Estimated by a model fitted to DFT

Formula & Space group & Case & Method & Result \\
\hline
wurtzite GaN & P63mc & Sc on Ga's site next to interstitial Cr & ML-hybrid DFT (HSE06) & association energy (positive means attraction) for Sc$_{\mathrm{Ga}}^{0}$ + Cr$_{\mathrm{i}}^{+3}$ ⇌ (Sc$_{\mathrm{Ga}}$-Cr$_{\mathrm{i}}$)$^{+3}$ 0.27 eV \\
C & Fd-3m & complex of a substitutional Zn impurity and a substitutional Pt impurity & estimated hybrid DFT (HSE06) & association energy (positive means attraction) for Pt$_{\mathrm{C}}^{+1}$ + Zn$_{\mathrm{C}}^{0}$ ⇌ (Pt$_{\mathrm{C}}$-Zn$_{\mathrm{C}}$)$^{+1}$ 5.44 eV \\
fluorite CaF$_2$ & - & complex of Y at the Ca position and Si at the Ca position & estimated hybrid DFT (HSE06) & association energy (positive means attraction) for neutral defects 1.19 eV \\
c-BAs & - & complex of Si at the As position and Fe at the B position & ML-hybrid DFT (HSE06) & association energy (positive means attraction) for Fe$_{\mathrm{B}}^{-1}$ + Si$_{\mathrm{As}}^{-1}$ ⇌ (Fe$_{\mathrm{B}}$-Si$_{\mathrm{As}}$)$^{-2}$ -0.63 eV \\
α-quartz GeO$_2$ & P3$_1$21 & complex of vanadium at an interstitial site and Zr at the Ge position & ML-estimated hybrid DFT (HSE06) & association energy (positive means attraction) for Fermi level at the host's own trapped hole's level 0.13 eV \\
HfO2 & Pca21 & W on Hf's site next to a vacancy of Hf & estimated hybrid DFT (HSE06) & association energy (positive means attraction) for Fermi level in the middle of the gap 2.01 eV \\
2H-WSe2 & P63/mmc & N on Se's site next to interstitial F & surrogate hybrid DFT (HSE06) & association energy (positive means attraction) for neutral defects 0.3 eV \\
rutile (TiO$_2$) & - & complex of a Ti vacancy and Zr at the Ti position & ML-hybrid DFT (HSE06) & association energy (positive means attraction) for Zr$_{\mathrm{Ti}}^{0}$ + V$_{\mathrm{Ti}}^{0}$ ⇌ (Zr$_{\mathrm{Ti}}$-V$_{\mathrm{Ti}}$)$^{0}$ -0.02 eV \\
rutile SnO$_2$ & P4$_2$/mnm & complex of Mg at the Sn position and Ca at the Sn position & ML-estimated hybrid DFT (HSE06) & association energy (positive means attraction) for Ca$_{\mathrm{Sn}}^{0}$ + Mg$_{\mathrm{Sn}}^{+1}$ ⇌ (Ca$_{\mathrm{Sn}}$-Mg$_{\mathrm{Sn}}$)$^{+1}$ 1.64 eV \\
alpha-Ge & - & complex of Fe at an interstitial site and a substitutional P impurity & estimated hybrid DFT (HSE06) & association energy (positive means attraction) for P$_{\mathrm{Ge}}^{+1}$ + Fe$_{\mathrm{i}}^{0}$ ⇌ (P$_{\mathrm{Ge}}$-Fe$_{\mathrm{i}}$)$^{+1}$ 0.06 eV \\
ZnTe & F-43m & complex of Be at an interstitial site and Ti at the Zn position & ML-predicted hybrid DFT (HSE06) & association energy (positive means attraction) for Fermi level at the valence band maximum -0.87 eV \\
CuAu-I ordered In$_{0.5}$Ga$_{0.5}$As & - & complex of Y at the Ga position and N at the As position, chemically ordered alloy & surrogate hybrid DFT (HSE06) & association energy (positive means attraction) for Fermi level at the valence band maximum 0.65 eV \\
InGaZnO$_4$ & P2/m & complex of Si at the Ga position and Be at the In position, chemically ordered alloy & estimated hybrid DFT (HSE06) & association energy (positive means attraction) for Fermi level at the conduction band minimum 0.4 eV \\
monoclinic Ga$_2$O$_3$ & - & complex of Cu at an interstitial site and Cl at the O position & ML-hybrid DFT (HSE06) & association energy (positive means attraction) for Cl$_{\mathrm{O}}^{+1}$ + Cu$_{\mathrm{i}}^{+2}$ ⇌ (Cl$_{\mathrm{O}}$-Cu$_{\mathrm{i}}$)$^{+3}$ -0.68 eV \\
rhombohedral LaAlO$_3$ & R-3c & complex of Na at an interstitial site and Mo at the Al position & ML-estimated hybrid DFT (HSE06) & association energy (positive means attraction) for Mo$_{\mathrm{Al}}^{-1}$ + Na$_{\mathrm{i}}^{+1}$ + e⁻ ⇌ (Mo$_{\mathrm{Al}}$-Na$_{\mathrm{i}}$)$^{-1}$ 0.47 eV \\
BN & F-43m & Be on B's site next to Ca on B's site & ML-predicted hybrid DFT (HSE06) & association energy (positive means attraction) for neutral defects 1.59 eV \\